Rough figures, taken from calculations and perturbed at random

At the approximate HSE06 level, the first-neighbour pair formed by La substituting for Hf and substitutional La on the Hf site in polar orthorhombic HfO2 (remark: the host may rearrange around La_Hf–La_Hf(+2); the host may rearrange around La_Hf(+2)) shows a Fermi-level-dependent binding energy at the host's own trapped hole's level of -0.08 eV.